Q: What does ML-r2SCAN give for the Pd_In + In_Pd antisite pair in In1 Pd4 Sc1 (F-43m) (charge: 0)?
A: The energy to exchange two nearby atoms is 0.94 eV.